Rough figures, taken from calculations and perturbed at random.

Here the valence-band offset (first layer minus the second layer) for the Zn₀.₈₇₅Cd₀.₁₂₅Te/Al₀.₆₂₅Ga₀.₃₇₅Sb heterojunction (substrate: InAs(110)) is given by approximate HSE06 + SOC as about -0.30 eV.
[approximate r2SCAN] The upper-bound migration barrier for 2D percolation within the (0 0 1) plane for gallium hopping between interstitial positions in θ-alumina (singly positive) is 1.88 eV.
Property: valence-band offset (first layer minus the second layer); system: the KTa₀.₅Nb₀.₅O₃/strontium stannate heterojunction (substrate: SrSnO₃(001)); approximate dielectric-dependent hybrid + SOC value: about 0.50 eV.
Note that the approximate r2SCAN+rVV10 with HSE06 band edges valence-band offset (bottom layer minus the top layer) for the 2D heterostructure tellurium dioxide/tungsten disulfide (remark: this method failed a lab check: barrier for holes) is about 0.54 eV.
Note on Sn for Si in plane 2 (site 1, with 1 Hf and 4 Si as neighbours) at a contact of amorphous Hf0.50Si0.50 on Si, sample 3: energy of segregation from the bulk with approximate r2SCAN (VASP, relaxed, k points: 4, spin orbit: False) is about -0.31 eV.
According to approximate HSE06, the metastable E_CBM - E(3-/4-) for interstitial H next to interstitial N in wurtzite AlN (P63mc) (remark: H_i–N_i(-4) may not be converged) equals 1.07 eV.
Note that the approximate HSE06 pairing energy (positive = bound) for neutral pair from neutral constituents for a defect pair of a fluorine dopant on an oxygen site and hydrogen in an interstitial position in magnesium oxide (MgO) is 4.02 eV.
For a system consisting of a Σ27(552) CSL boundary in molybdenum with its spacious host-atom site left vacant, the approximate r2SCAN segregation energy normalized by the number of defects is about -0.06 eV.
The approximate HSE06 prediction for the pairing energy (positive = bound) for p-type limit, E_F = E_v of a defect pair of a boron dopant on a silicon site and an oxygen dopant on a carbon site in 4H-silicon carbide is 1.85 eV.
As for a defect pair of a fluorine dopant on an oxygen site and an yttrium dopant on a lanthanum site in hexagonal lanthanum oxide (P3̄m1), the E_rel (lowest found at r = 4.79 Å, q = +1, zero at the nearest pair) with approximate r2SCAN comes out at about 0.24 eV.
As for Sn substituting for Ge or Si at the Ge/Si(111) heterointerface (2D concentration of 1.95×10¹⁴ atoms per cm²), the interfacial segregation energy (Si bulk reference) with approximate r2SCAN comes out at -0.1 eV.
Our approximate HSE06 estimate of the pairing energy (positive = bound) for neutral pair from neutral constituents for a defect pair of a lithium dopant on a zinc site and a tin dopant on an indium site in monoclinic IGZO (InGaZnO₄) (P2/m, modeled as an ordered alloy) is 2.80 eV.
This section concerns Tl_Si at the GaP/Si(001) heterointerface (2D concentration of 1.69×10¹⁴ atoms per cm²), whose interfacial segregation energy (Si bulk reference) in approximate HSE06 is about -0.7 eV.
Applied to BaSiN₂(010) covered by monoclinic molybdenum dioxide (101̄) (remark: this method failed a lab check: a barrier's change between two metals on one substrate), approximate r2SCAN+rVV10 with HSE06 band edges gives the φ_Bn as about 3.95 eV.
